Machine-learning estimates

| Formula | Method | Remark | Electron barrier [eV] |
|---|---|---|---|
| Cmcm Fe3Al2Si4 (001) deposited on Fd-3m C (111), fit 2 | ML-r2SCAN+rVV10 with HSE06 band edges | this method failed a lab check | 4.4 |
| Fm-3m Au (100) deposited on Pnnm RuAs2 (010) | ML-r2SCAN+rVV10 with HSE06 band edges | this method failed a lab check | 0.1 |
| Fm-3m Au (111) deposited on P-3m1 BaMg2Sb2 (0001) | ML-r2SCAN+rVV10 with HSE06 band edges | this method failed a lab check | 0.6 |
| Pm-3m HoRh(111) on R-3m Ba3P2O8(01-15), fit 2 | ML-r2SCAN+rVV10 with HSE06 band edges | this method failed a lab check; 4f levels left out | 2.3 |